Surrogate-model predictions

We ran estimated r2SCAN+rVV10 on a hexagonal NdGa2(0001)/hexagonal Nb2AlC(0001) stack and found that its work of separation per unit area is 3.65 J m⁻².

We ran estimated r2SCAN+rVV10 on an orthorhombic V2C(111)/orthorhombic Ag3Sn(001) stack and found that its work of separation per unit area is 2.77 J m⁻².

We ran estimated r2SCAN+rVV10 on a cubic PrMg2(111)/cubic TaC(100) stack and found that its work of separation per unit area is 2.23 J m⁻².

We ran estimated r2SCAN+rVV10 on Pm-3m ThTe(110) on R-3 CaSnO3(0001) (remark: this method failed a lab check: work of separation) and found that its work of separation per unit area is 0.81 J m⁻².

We ran estimated r2SCAN+rVV10 on the Si3N4(10−10) (α-silicon nitride structure)–Cr(110) interface (remark: this method failed its lab check) and found that its interface separation energy is 2.65 J m⁻².

We ran estimated r2SCAN+rVV10 on P6/mmm MgB2(10-11) on R-3m KErS2(10-14) (remark: this method failed a lab check: work of separation) and found that its work of separation per unit area is 0.94 J m⁻².

We ran estimated r2SCAN+rVV10 on Im-3m Fe(100) on Fm-3m NaH(100) (remark: this method failed a lab check: work of separation) and found that its work of separation per unit area is 1.22 J m⁻².

When a hexagonal Sr(0001)/hexagonal YGa2(10-11) stack is calculated with estimated r2SCAN+rVV10, the work of separation per unit area is 1.61 J m⁻².

When an orthorhombic W2C(010)/cubic HfB12(111) stack is calculated with estimated r2SCAN+rVV10, the work of separation per unit area is 5.48 J m⁻².

When an orthorhombic Y3Ge5(010)/cubic K2PdCl6(111) stack is calculated with estimated r2SCAN+rVV10 (remark: this method failed a lab check: work of separation), the work of separation per unit area is 1.62 J m⁻².

We ran estimated r2SCAN+rVV10 on the ScN(001) (rock salt type)–Ta(110) interface (remark: this method failed its lab check) and found that its interface separation energy is 2.34 J m⁻².

We ran estimated r2SCAN+rVV10 on Pm-3m ScRh3(100) on I41/a BaWO4(001) (remark: this method failed a lab check: work of separation) and found that its work of separation per unit area is 1.45 J m⁻².

When the KCl(110) (rock salt type)–CuAu(101) interface is calculated with estimated r2SCAN+rVV10 (remark: this method failed a lab check: a work of adhesion's change between two substrates), the interface separation energy is 0.49 J m⁻².

When an orthorhombic ZrPtGe(100)/cubic PdCu3(110) stack is calculated with estimated r2SCAN+rVV10, the work of separation per unit area is 4.19 J m⁻².

We ran estimated r2SCAN+rVV10 on Pm-3m MgAg(100) on Fm-3m Li2Te(111) (remark: this method failed a lab check: work of separation) and found that its work of separation per unit area is 0.61 J m⁻².

We ran estimated r2SCAN+rVV10 on a rhombohedral Bi2Te3(0001)/rhombohedral B(10-11) stack and found that its work of separation per unit area is 1.6 J m⁻².

We ran estimated r2SCAN+rVV10 on Cc Cu2GeSe3(010) on F-43m YPtSb(110) and found that its work of separation per unit area is 1.49 J m⁻².

We ran estimated r2SCAN+rVV10 on a cubic Th(110)/tetragonal MnIr(110) stack and found that its work of separation per unit area is 3.6 J m⁻².

When an orthorhombic YSi(111)/cubic Rh(100) stack is calculated with estimated r2SCAN+rVV10, the work of separation per unit area is 4.21 J m⁻².

When Al(111) on Si-ended Mo5Si3(110) (W5Si3 structure) is calculated with estimated r2SCAN+rVV10 (remark: this method has passed no lab check, and failed one on pairs that react), the interface separation energy is 2.14 J m⁻².

We ran estimated r2SCAN+rVV10 on I4/mcm Mo5Si3(101) on F-43m GaSb(110) (remark: this method failed a lab check: work of separation) and found that its work of separation per unit area is 2.17 J m⁻².

When an orthorhombic Mo2C(111)/orthorhombic Au2O3(010) stack is calculated with estimated r2SCAN+rVV10 (remark: this method failed a lab check: work of separation), the work of separation per unit area is 4.85 J m⁻².

When a cubic PtAl(110)/orthorhombic ZnAs(100) stack is calculated with estimated r2SCAN+rVV10 (remark: this method failed a lab check: work of separation), the work of separation per unit area is 1.82 J m⁻².

We ran estimated r2SCAN+rVV10 on Fm-3m Al(111) on Fd-3m ZrW2(110) and found that its work of separation per unit area is 4.39 J m⁻².